{"formula": "Sr2Zn3AlSi4", "sg": "P-4m2, #115", "xc": "ML-r²SCAN", "E [GPa]": 105}
{"formula": "Cu2CaO4", "sg": "I4_1/amd, #141", "xc": "ML-r²SCAN", "predicted volume deformation potential of the minimum direct band gap [eV]": 0.6}
{"formula": "ordered Cd0.5Zn0.5SnAs2", "sg": "I-4, #82", "xc": "ML-r²SCAN", "largest longitudinal piezoelectric stress constant [C/m²]": 0.1}
{"formula": "Cu2Ru3O8", "sg": "C2/m", "xc": "ML-r²SCAN", "longitudinal wave velocity [km s⁻¹]": 5.9}
{"formula": "Ag3CuSe2", "sg": "Ibam, #72", "xc": "ML-r2SCAN shifted to the HSE06 gap", "birefringence Δn at 589 nm": 0.4}
{"formula": "Ti3Sb2F", "sg": "P6_3/mmc, #194", "xc": "ML-r²SCAN", "atomisation energy per atom [eV atom⁻¹]": 4.4}
{"formula": "ThTa2In12Ga6Ag15", "sg": "P3", "xc": "ML-r²SCAN", "R(550 nm) [%]": 72}
{"formula": "Ba5AgPt4", "sg": "P4/mmm, #123", "xc": "ML-r²SCAN", "ΔEf with SOC [eV atom⁻¹]": -0.6}
{"formula": "Au5IrCu4", "sg": "Amm2, #38", "xc": "ML-r²SCAN", "E [GPa]": 93}
{"formula": "Tm2MoO6", "sg": "P4_2/mnm, #136", "xc": "ML-HSE06", "remark": "4f levels left out", "predicted Eg^SOC [eV]": 3.2}
{"formula": "K2Li6PtO6", "sg": "P2_1, #4", "xc": "ML-r²SCAN", "electron effective mass mn* (density of states) [m_0]": 13}
{"formula": "Sc2ZnSiPbSeS4", "sg": "R-3m, #166", "xc": "ML-r2SCAN shifted to the HSE06 gap", "predicted absorption threshold measured from the band-gap energy [eV]": 0.99}
{"formula": "Ga5S4", "sg": "Pa-3, #205", "xc": "ML-r2SCAN+rVV10 shifted to the HSE06 gap", "optical absorption edge at 1 μm⁻¹ (direct transitions only) [eV]": 1.9}
{"formula": "LaSc2Pd3", "sg": "P4/mmm, #123", "xc": "ML-r²SCAN", "ε″ (interband, 1.25 eV)": 20}
{"formula": "La3Co2B9Ru", "sg": "P6_3/mmc, #194", "xc": "ML-r²SCAN", "CIELAB lightness": 76}
{"formula": "cubic GaN(110) on top of monoclinic HfO2(10-1)", "xc": "ML-r2SCAN+rVV10", "shortest distance across the interface [Å]": 1.9}
{"formula": "Zr2TiPd3", "sg": "Pnma, #62", "xc": "ML-r²SCAN", "ε″ (interband, 1.5 eV)": 27}
{"formula": "Mg3GeSn", "sg": "C2/m, #12", "xc": "ML-r²SCAN", "R(550 nm) [%]": 59}
{"formula": "YIn2O4F", "sg": "P4/mmm", "xc": "ML-r2SCAN shifted to the HSE06 gap", "index of refraction for c-polarized light (589 nm)": 1.9}
{"formula": "Si94H6 glass (2.312 g/cm3)", "xc": "ML-r2SCAN with HSE06's shift", "remark": "a learned potential made the glass; this method failed a lab check", "optical constant n at 633 nm": 4.1}
{"formula": "Na9Y5Ag6P10O40", "sg": "C2/m", "xc": "ML-r²SCAN", "polaron-renormalized hole effective mass [m_0]": 13}
{"formula": "MgNiAuTe6", "sg": "Pca21", "xc": "ML-r²SCAN", "magnetization [T]": 0.01}
{"formula": "Cu2CdO4", "sg": "Pm, #6", "xc": "ML-r2SCAN shifted to the HSE06 gap", "birefringence Δn at 589 nm": 1.1}
{"formula": "TeMo2PdO8", "sg": "C2/c, #15", "xc": "ML-HSE06", "high-frequency polarizability α∞ [Å³ per formula unit]": 25}